Output of a DFT surrogate for possibly hypothetical materials (not calculations):

Within ML-r2SCAN with HSE06 band edges, N on Te's site in Be2TeS (I-42d) (in the growth that favours it most) (remark: further charges may be stable) is found to have a formation energy (E$_{F}$ = E$_{g}$/2) of 1.74 eV.
$\mathrm{Sn_{In}}$ in InSbS$_{3}$ (Pnma) (Δμ at the growth limit of lowest defect ΔH$_{f}$) was studied in ML-r2SCAN+rVV10 with HSE06 band edges (remark: further charges may be stable), where its formation energy (E$_{F}$ = E$_{g}$/2) equals 0.06 eV.
$\mathrm{H_{i}}$ in Pb$_{2}$SbI (R-3m) was studied in an ML model of the study of a defect (r2SCAN+rVV10, against HSE06's band edges) (remark: further charges may be stable), where its E$_{f}$(defect) at E$_{F}$ = (E$_{V}$ + E$_{C}$)/2 for the most favorable chemical potentials equals 1.46 eV.
Within ML-r2SCAN with HSE06 band edges, $\mathrm{Ga_{Sn}}$ in kesterite Cu$_{2}$ZnSnS$_{4}$ (Δμ at the growth limit of lowest defect ΔH$_{f}$) (remark: further charges may be stable) is found to have a formation energy (E$_{F}$ = E$_{g}$/2) of 0.24 eV.
$\mathrm{F_{S}}$ in Sb$_{2}$Te$_{2}$S (R-3m) (Δμ at the growth limit of lowest defect ΔH$_{f}$) was studied in ML-r2SCAN+rVV10 with HSE06 band edges (remark: further charges may be stable), where its formation energy (E$_{F}$ = E$_{g}$/2) equals 0.80 eV.
Within an ML model of the study of a defect (r2SCAN+rVV10, against HSE06's band edges, with one trapped carrier's self-interaction removed), S on Br's site in LiTmZnI3Br3 (Immm) (remark: further charges may be stable) is found to have an E$_{f}$(defect) at E$_{F}$ = (E$_{V}$ + E$_{C}$)/2 for the most favorable chemical potentials of 0.80 eV.
Within an ML model of the study of a defect (r2SCAN, against HSE06's band edges, with one trapped carrier's self-interaction removed), $\mathrm{Br_{i}}$ in CaNb$_{2}$O$_{6}$ (Pnma) (remark: further charges may be stable) is found to have an E$_{f}$(defect) at E$_{F}$ = (E$_{V}$ + E$_{C}$)/2 for the most favorable chemical potentials of 5.07 eV.
Within an ML model of the study of a defect (r2SCAN+rVV10, against HSE06's band edges, with one trapped carrier's self-interaction removed), $\mathrm{Tl_{Zn}}$ in CdZn$_{2}$Se$_{3}$ (Cc) (remark: further charges may be stable) is found to have an E$_{f}$(defect) at E$_{F}$ = (E$_{V}$ + E$_{C}$)/2 for the most favorable chemical potentials of 0.49 eV.
$\mathrm{H_{i}}$ in Sr$_{3}$Ga$_{3}$SbSi$_{2}$O$_{14}$ (P321) was studied in an ML model of the study of a defect (r2SCAN, against HSE06's band edges, with one trapped carrier's self-interaction removed) (remark: further charges may be stable), where its E$_{f}$(defect) at E$_{F}$ = (E$_{V}$ + E$_{C}$)/2 for the most favorable chemical potentials equals 0.45 eV.
Interstitial Al in Ba3Al2Cl12 (Pnnm) (in the growth that favours it most) was studied in ML-r2SCAN with HSE06 band edges (remark: further charges may be stable), where its formation energy (E$_{F}$ = E$_{g}$/2) equals 1.89 eV.
Li on Cd's site in CdZnTe2 (I-42d) (in the growth that favours it most) was studied in ML-r2SCAN+rVV10 with HSE06 band edges (remark: further charges may be stable), where its formation energy (E$_{F}$ = E$_{g}$/2) equals -0.03 eV.
$\mathrm{Mg_{i}}$ in BiMg$_{2}$O$_{4}$ (Pmna) (Δμ at the growth limit of lowest defect ΔH$_{f}$) was studied in ML-r2SCAN with HSE06 band edges (remark: further charges may be stable), where its formation energy (E$_{F}$ = E$_{g}$/2) equals 2.57 eV.
$\mathrm{Mn_{Sr}}$ in SrMnS$_{3}$ (Pnma) (Δμ at the growth limit of lowest defect ΔH$_{f}$) was studied in ML-r2SCAN with HSE06 band edges (remark: further charges may be stable), where its formation energy (E$_{F}$ = E$_{g}$/2) equals 1.17 eV.
Within an ML model of the study of a defect (r2SCAN, against HSE06's band edges), $\mathrm{Er_{Ba}}$ in Ba$_{5}$Ge$_{2}$N$_{6}$ (P2$_{1}$2$_{1}$2$_{1}$) (remark: further charges may be stable) is found to have an E$_{f}$(defect) at E$_{F}$ = (E$_{V}$ + E$_{C}$)/2 for the most favorable chemical potentials of 0.72 eV.
Zr on Ge's site in ZnGeP2 (I-42d) was studied in an ML model of the study of a defect (r2SCAN, against HSE06's band edges) (remark: further charges may be stable), where its E$_{f}$(defect) at E$_{F}$ = (E$_{V}$ + E$_{C}$)/2 for the most favorable chemical potentials equals 2.04 eV.
Within an ML model of the study of a defect (r2SCAN+rVV10, against HSE06's band edges), a vanadium-for-Nb substitution in NbSe$_{2}$Cl$_{2}$ (P-1) (remark: further charges may be stable) is found to have an E$_{f}$(defect) at E$_{F}$ = (E$_{V}$ + E$_{C}$)/2 for the most favorable chemical potentials of 0.52 eV.